| Crystal | Space group | Case | Method | Remark | Result |
|---|---|---|---|---|---|
| MnGa4Sn | No. 216 | - | ML-r2SCAN, quasi-harmonic to first order | - | mean linear thermal expansion at 300 K by r2SCAN 24.2 10⁻⁶/K |
| ordered CuTe0.5S1.5 | No. 9 | vacant S site, at the allowed chemical potentials that minimize its formation energy | ML-r2SCAN with HSE06 band edges | further charges may be stable | formation energy with Fermi level in mid gap 0.94 eV |
| PuHfPSe2 | No. 25 | - | ML-r2SCAN+rVV10 | - | plasma frequency 1.16 eV |
| film of largely disordered CuNb on amorphous ZrO2 | - | - | ML-r2SCAN meta-GGA | a learned potential made the glass | unrelaxed work of separation 3.15 J/m² |
| Ag2TeCl5 | No. 9 | - | ML-r2SCAN meta-GGA | - | hole mass 4.3 m_e |
| V2H on InAlAs2(001) | - | - | ML-r2SCAN with HSE06 band edges | this method failed a lab check | electron barrier 0.54 eV |
| (110) Ti3CdNiO8 surface | No. 16 | - | ML-BEEF-vdW, on RPBE's structures | - | adsorption energy of H by BEEF-vdW -0.09 eV |
| film of Pd3Ti on amorphous HfO2 | - | - | ML-r2SCAN meta-GGA | a learned potential made the glass | unrelaxed work of separation 1.95 J/m² |
| Hf9Al5Ni7Pb3 | No. 123 | - | ML-r2SCAN meta-GGA | - | shear modulus 50 GPa |
| CeSc2MgO | No. 123 | - | ML-r2SCAN meta-GGA | - | formation energy -1.23 eV/atom |
| AsSe | Fm-3m | Se migration by the interstitial mechanism, path: the easiest | ML-r2SCAN on a learned potential's paths | - | migration barrier 0.21 eV |
| ScVO2(SeO3)2 | No. 14 | Sc-site Ni | ML-DD-RSH-CAM | further charges may be stable | transition level above valence band (0/-1) 1.30 eV |
| Si25.5Ti6.4La1.7O66.4 glass | - | - | ML-HSE06 hybrid DFT | a learned potential made the glass | predicted gap with tail states 4.94 eV |
| film of crystalline Tc3Sc on amorphous Al2O3, interfacial oxygen 2 nm⁻² | - | - | ML-r2SCAN meta-GGA | a learned potential made the glass; this method failed a lab check | effective work function 3.98 eV |
| two-layer HgAsS3 slab | - | - | ML-r2SCAN+rVV10 | this method failed a lab check | work of separation 0.298 J/m² |
| BaGe on Ge(111) | - | - | ML-r2SCAN with HSE06 band edges | this method failed a lab check | electron barrier 0.64 eV |
| SrBr2·6H2O | No. 150 | - | ML-r2SCAN+rVV10 | - | electron effective mass 0.41 m_e |
| Tb5Mg | No. 65 | - | ML-r2SCAN meta-GGA | - | plasma frequency 2.44 eV |
| gallium-selenium-sulfur glass (18 at.% Ga, 48 at.% Se and 34 at.% S) | - | - | ML-r2SCAN+D3 | a learned potential made the glass | formation energy -0.18 eV/atom |
| thorium triselenide | No. 11 | evaluated at temperature T = 300 K | ML-r2SCAN+rVV10 | - | isotopically pure lattice thermal conductivity 2.86 W/(m K) |
| amorphous Co94Nb6 oxide | - | - | ML-r2SCAN+rVV10 | a learned potential made the glass | formation energy -1.67 eV/atom |
| CsSc3O5 | No. 47 | - | ML-PBEsol+U | - | electronic permittivity 4.02 |
| ZnGa2SiAs4 | I-42m | (211) surface | ML-r2SCAN+rVV10 | - | ionization potential 5.21 eV |
| Sr4Al6CrO16 | No. 82 | - | ML-HSE06 hybrid DFT | - | electronic permittivity 2.59 |
| (112) KFe2Se3 surface | No. 63 | - | ML-r2SCAN meta-GGA | - | surface energy 0.25 J/m2 |
| BaLi4CaGe4Se4S4 | No. 2 | - | ML-r2SCAN+rVV10 | - | bulk modulus 36.5 GPa |
| Zn31.1Ga8.7In3.2Sn2.7O54.3 glass | - | - | ML-r2SCAN meta-GGA | a learned potential made the glass | static dielectric constant 13.0 |
| MgS(100) (Fm-3m) covered by MoSi2(001) (I4/mmm) | - | - | ML-r2SCAN+rVV10 | this method failed a lab check | work of separation 0.69 J/m² |
| PbHfO3/CaHfO3 on AgNbO3(001) | - | - | an ML model of a dielectric-dependent hybrid + SOC | this method failed a lab check | electron barrier from the first layer into the second 2.45 eV |
| MgPd | Pm-3m | - | ML-r2SCAN meta-GGA | - | shear modulus 34.3 GPa |
| La2SiO2N2 | Pnma | Be on N's site | ML-r2SCAN with HSE06 band edges | further charges may be stable | transition level above valence band (0/-1) 2.16 eV |
| (112) YPt6Sn surface | No. 123 | - | ML-r2SCAN+rVV10 | - | work function 4.79 eV |